Surrogate-model predictions

| compound | method | remark | work of separation [J/m²] |
|---|---|---|---|
| hexagonal Ti(0001) deposited on tetragonal Ba2TiSi2O8(110) | ML-predicted r2SCAN+rVV10 | this method failed a lab check: work of separation | 2.51 |
| trigonal SnS2(0001) deposited on orthorhombic ZnCl2(100) | ML-predicted r2SCAN+rVV10 | - | 0.32 |
| cubic NbN(100) deposited on hexagonal Ho(0001) | ML-predicted r2SCAN+rVV10 | - | 2.88 |
| tetragonal Hf3Ge(110) deposited on cubic Cs(110) | ML-predicted r2SCAN+rVV10 | - | 0.78 |
| cubic LaCd(100) deposited on tetragonal Ba2ZrS4(001) | ML-predicted r2SCAN+rVV10 | this method failed a lab check: work of separation | 1.13 |
| cubic Rh(110) deposited on tetragonal Sn(100) | ML-predicted r2SCAN+rVV10 | - | 3.72 |
| rhombohedral Bi(0001) deposited on rhombohedral NaN3(01-12) | ML-predicted r2SCAN+rVV10 | this method failed a lab check: work of separation | 0.22 |
| orthorhombic KNbO3(100) deposited on orthorhombic FeP2(101) | ML-predicted r2SCAN+rVV10 | - | 0.47 |
| hexagonal Zr5Ge3(10-10) deposited on tetragonal BaTiO3(110) | ML-predicted r2SCAN+rVV10 | this method failed a lab check: work of separation | 2.58 |
| Pb(111)/V2C(111) (ζ-Fe2N structure) interface | ML-predicted r2SCAN+rVV10 | this method has passed no lab check, and failed one on pairs that react | 2.05 |
| tetragonal MoSi2(001) deposited on cubic Y2Ti2O7(100) | ML-predicted r2SCAN+rVV10 | this method failed a lab check: work of separation | 1.65 |
| hexagonal AuSn(10-10) deposited on rhombohedral Mo3Te4(11-20) | ML-predicted r2SCAN+rVV10 | - | 0.76 |
| cubic VTc(100) deposited on trigonal BaMg2Sb2(0001) | ML-predicted r2SCAN+rVV10 | this method failed a lab check: work of separation | 2.33 |
| cubic NbIr3(111) deposited on trigonal SiO2(10-10) | ML-predicted r2SCAN+rVV10 | this method failed a lab check: work of separation | 3.05 |
| CuPd(110)/O-ended PtCoO2(0001) (delafossite structure) interface | ML-predicted r2SCAN+rVV10 | this method has passed no lab check, and failed one on pairs that react | 2.84 |
| rhombohedral PtCoO2(0001) deposited on orthorhombic SrCaGe(100) | ML-predicted r2SCAN+rVV10 | this method failed a lab check: work of separation | 3.39 |
| tetragonal PdHg(101) deposited on cubic AlSb(110) | ML-predicted r2SCAN+rVV10 | this method failed a lab check: work of separation | 1.23 |
| cubic YbHg(111) deposited on cubic ScS(100) | ML-predicted r2SCAN+rVV10 | - | 1.08 |
| Pm-3m HoRh(100) on F-43m CdTe(100) | ML-predicted r2SCAN+rVV10 | this method failed a lab check: work of separation | 2.29 |
| P63/mmc RhTe(10-10) on Fm-3m YSb(100) | ML-predicted r2SCAN+rVV10 | - | 0.49 |
| Fm-3m Pd(110) on I4/mmm VNi3(101) | ML-predicted r2SCAN+rVV10 | - | 5.79 |
| cubic FeNi3(110) deposited on monoclinic Ni3Sn4(20-1) | ML-predicted r2SCAN+rVV10 | - | 3.25 |
| orthorhombic WTe2(001) deposited on cubic LiAlSi(110) | ML-predicted r2SCAN+rVV10 | this method failed a lab check: work of separation | 0.33 |
| orthorhombic Cu3Al(100) deposited on orthorhombic YGe(001) | ML-predicted r2SCAN+rVV10 | - | 2.08 |
| cubic LaMg2(111) deposited on rhombohedral CsICl2(01-12) | ML-predicted r2SCAN+rVV10 | this method failed a lab check: work of separation | 2.21 |
| Fm-3m ScS(100) on Pm-3m TiIr3(110) | ML-predicted r2SCAN+rVV10 | - | 3.48 |
| Fm-3m CoSi2(110) on Pnma YFeO3(100) | ML-predicted r2SCAN+rVV10 | this method failed a lab check: work of separation | 2.21 |
| Sr(001) on Sr2TiO4(001) (K2NiF4 structure) | ML-predicted r2SCAN+rVV10 | this method failed a lab check: a work of adhesion's change between two substrates | 0.57 |
| cubic CoSi2(110) deposited on tetragonal MoSi2(001) | ML-predicted r2SCAN+rVV10 | - | 2.96 |
| cubic PdGa(100) deposited on hexagonal V2AlC(0001) | ML-predicted r2SCAN+rVV10 | - | 3.81 |
| cubic HfRu(111) deposited on cubic LaRu2(111) | ML-predicted r2SCAN+rVV10 | - | 3.7 |
| monoclinic GdNbO4(010) deposited on trigonal Nd2O3(01-11) | ML-predicted r2SCAN+rVV10 | - | 1.34 |